A fitted model's guesses for materials that may not exist:

[ML-r2SCAN+rVV10] Hf–Al–Zr–Si–O–N glass (26.83 at.% Hf, 9.58 at.% Al, 1.15 at.% Zr, 0.77 at.% Si, 41.32 at.% O and 20.35 at.% N) (remark: a learned potential made the glass): density = 8.34 g/cm³
[ML-r2SCAN+rVV10] Ta0.58Ti0.17Na0.13Zr0.12O2.1 glass (remark: a learned potential made the glass): density = 6.52 g/cm³
[ML-r2SCAN+rVV10] Se0.54S0.24Ge0.22 glass (remark: a learned potential made the glass): density = 3.65 g/cm³
[ML-r2SCAN+rVV10] amorphous Ga52Sb23Hf15Sn10 oxide (remark: a learned potential made the glass): density = 6.32 g/cm³
[ML-r2SCAN+rVV10] amorphous Al50W20Ge20Pb10 oxide (remark: a learned potential made the glass): density = 4.75 g/cm³
[ML-r2SCAN+rVV10] Sn0.63B0.18P0.17Zr0.02O2 glass (remark: a learned potential made the glass): density = 5.11 g/cm³
[ML-r2SCAN+rVV10] Al0.65Si0.28Hf0.07O1.68 glass (remark: a learned potential made the glass): density = 3.42 g/cm³
[ML-r2SCAN+rVV10] Hf0.48Zr0.43La0.09O1.96 glass (remark: a learned potential made the glass): density = 7.45 g/cm³